# Properties predicted by machine learning for known or invented materials

When Ag1 Cd2 Ga1 Te4 in Cm, monoclinic is calculated with ML-r2SCAN+rVV10, the phonon cutoff frequency is 215 cm^-1. We ran ML-r2SCAN+U on NaTiMnAsN2O12 in C2/c and found that its phonon cutoff frequency is 1452 cm^-1. When Mn3 P1 Te3 in P63/m, hexagonal is calculated with ML-r2SCAN+rVV10, the phonon cutoff frequency is 335 cm^-1. We ran ML-r2SCAN on SiAlIn in F-43m and found that its phonon cutoff frequency is 357 cm^-1. When MgCd2Se3 in Imm2 is calculated with ML-r2SCAN+rVV10, the phonon cutoff frequency is 310 cm^-1. We ran ML-r2SCAN on Al1 In1 Se8 V3 in R3m, rhombohedral and found that its phonon cutoff frequency is 372 cm^-1. When As4 Si1 Sn1 Zn2 in Pmn21, orthorhombic is calculated with ML-r2SCAN, the phonon cutoff frequency is 403 cm^-1. When SrCu(GeO3)2 in C2/c is calculated with ML-r2SCAN, the phonon cutoff frequency is 872 cm^-1. When Al2 Be4 O25 S6 in P-3, trigonal is calculated with ML-r2SCAN, the phonon cutoff frequency is 1368 cm^-1. When SrBeO2 in Pna21 is calculated with ML-r2SCAN, the phonon cutoff frequency is 946 cm^-1. When Nb1 O4 Sc1 in C2/m, monoclinic is calculated with ML-r2SCAN+U, the phonon cutoff frequency is 973 cm^-1. When Be1 Cd1 S2 in Pmn21, orthorhombic is calculated with ML-r2SCAN, the phonon cutoff frequency is 594 cm^-1. When MgPbF6 in R-3 is calculated with ML-r2SCAN, the phonon cutoff frequency is 601 cm^-1. We ran ML-r2SCAN on CrAg4TeO4 in P213 and found that its phonon cutoff frequency is 827 cm^-1. We ran ML-r2SCAN on B2 C2 Ca1 in I4/mcm, tetragonal and found that its phonon cutoff frequency is 1301 cm^-1. When Pd1 Sn3 Zr5 in P63/mcm, hexagonal is calculated with ML-r2SCAN, the phonon cutoff frequency is 240 cm^-1. When Ba3 La4 O9 in R3, rhombohedral is calculated with ML-r2SCAN, the phonon cutoff frequency is 587 cm^-1. We ran ML-r2SCAN on K1 O2 Sc1 in R-3m, rhombohedral and found that its phonon cutoff frequency is 609 cm^-1. We ran ML-r2SCAN+rVV10 on B1 Sc1 Te3 in R3m, rhombohedral and found that its phonon cutoff frequency is 664 cm^-1. When B4 Lu1 Y1 in C2/c, monoclinic is calculated with ML-r2SCAN, the phonon cutoff frequency is 879 cm^-1. We ran ML-r2SCAN on As1 Au10 Ba7 Si21 in P2/m, monoclinic and found that its phonon cutoff frequency is 434 cm^-1. When P2 Se1 in C2/m, monoclinic is calculated with ML-r2SCAN, the phonon cutoff frequency is 480 cm^-1. When Ba2Ca3Tl2Cl10F2 in Pnma is calculated with ML-r2SCAN+rVV10, the phonon cutoff frequency is 355 cm^-1. When O1 Pd1 S1 in C2/m, monoclinic is calculated with ML-r2SCAN+rVV10, the phonon cutoff frequency is 757 cm^-1.